Na23Ba6Ag (space group Fm-3m) | ML-r2SCAN | modulus of rigidity 4.07 GPa
Sc4Zn3In2GaSb (space group No. 44) | ML-PBEsol | modulus of rigidity 48.4 GPa
CsTa2Se4 (space group No. 59) | ML-r2SCAN | modulus of rigidity 22.0 GPa
BaSr2Ta6V6O33 (space group No. 166) | ML-r2SCAN | modulus of rigidity 45.4 GPa
BaMg2Se3 (space group No. 71) | ML-r2SCAN+rVV10 | modulus of rigidity 27.8 GPa
Y6Si2C (space group No. 14) | ML-r2SCAN | modulus of rigidity 38.3 GPa
YMg2As2 (space group No. 164) | ML-r2SCAN | modulus of rigidity 43.5 GPa
ZnCo2O4 (space group P2/m) | ML-r2SCAN | modulus of rigidity 75 GPa